- Ca6Mn2Fe2O13 in Pc: ML-r²SCAN+U average volume per atom 11.8 A^3/atom
- In2GaSiNi2S8 in C2: ML-r²SCAN+rVV10 average volume per atom 20.3 A^3/atom
- thulium ruthenium silicide Tm2Ru3Si in R-3m: ML-r2SCAN average volume per atom 16.9 A^3/atom
- intermetallic Ba9Ga4 in I4/m: ML-r2SCAN average volume per atom 42.4 A^3/atom
- intermetallic SrAu in Pm-3m: ML-r2SCAN average volume per atom 27.5 A^3/atom
- BaNaSF in R-3m: ML-r²SCAN+rVV10 average volume per atom 23.2 A^3/atom
- BaZrSi2O7 in C2: ML-r2SCAN average volume per atom 13.5 A^3/atom
- HfNb5N6 in C2/m: ML-r2SCAN average volume per atom 10.9 A^3/atom